Surrogate-model predictions

| compound | symmetry | system | functional | remark | result |
|---|---|---|---|---|---|
| sapphire (Al2O3) | - | boron at an aluminum site paired with hafnium replacing an aluminum atom | estimated HSE06 | - | binding energy of the +1 complex 0.51 eV |
| m-ZrO2 | - | Fe on Zr's site next to La on Zr's site | ML-HSE06 | - | neutral complex dissociation energy 0.93 eV |
| alpha-GaN | - | complex of a sulfur atom occupying a nitrogen site and interstitial beryllium | ML-estimated HSE06 | - | binding energy of the +3 complex -1.13 eV |
| diamond cubic Si | - | Cr_i-Cu_i complex | ML-predicted HSE06 | shallow levels aren't counted | transition level for +1/0 relative to the VBM 1.07 eV |
| polar orthorhombic HfO2 | Pca21 | B_Hf-Fe_i complex | ML-estimated HSE06 | shallow levels aren't counted | +3/+2 thermodynamic level (from VBM) 1.21 eV |
| crystalline InGaZnO4, with Ga and Zn ordered in rows | - | nearest-neighbor pair of a Mg_Ga substitution and gallium at a zinc site | surrogate HSE06 | shallow levels aren't counted | ε(+1/0) referenced to the valence band edge 0.05 eV |
| zircon, ZrSiO4 | - | complex of beryllium on the silicon site and a nitrogen atom occupying an oxygen site | surrogate HSE06 | shallow levels aren't counted | location of ε(+3/+2) above the valence band edge 1.57 eV |